Machine-learning estimates, not calculations

Q: What does ML-r2SCAN+rVV10 give for the tetragonal dihafnium silicide (001)/CsCl-type PrMg(111) interface?
A: The work of separation is 2.64 J/m².

Task: estimate the ML-r2SCAN+rVV10 result for the orthorhombic trinickel boride (001)/bct indium(110) interface.
Answer: work of separation 2.85 J/m²

Task: estimate the ML-r2SCAN+rVV10 result for the orthorhombic dinickel silicide (101)/Mn5Si3-type pentatitanium trisilicide (10-11) interface.
Answer: work of separation 4.21 J/m²

Q: What does ML-r2SCAN+rVV10 give for P63/mmc AlTi4N3(0001) on Cmcm Pd3Te2(110)?
A: The work of separation is 4.01 J/m².

Q: What does ML-r2SCAN+rVV10 give for Cmcm CaTi2O4(010) on R-3m Ti8C5(01-15)?
A: The work of separation is 3.39 J/m².

Q: What does ML-r2SCAN+rVV10 give for the monoclinic vanadium pentoxide (001)/orthorhombic lanthanum yttrium oxide (001) interface?
A: The work of separation is 1.04 J/m².

Q: What does ML-r2SCAN+rVV10 give for the orthorhombic titanium digermanide (010)/tetragonal Pd4Se(100) interface?
A: The work of separation is 3.46 J/m².

Q: What does ML-r2SCAN+rVV10 give for the face-centered cubic lead(110)/cubic indium oxide (110) interface (remark: this method failed a lab check: work of separation)?
A: The work of separation is 1.27 J/m².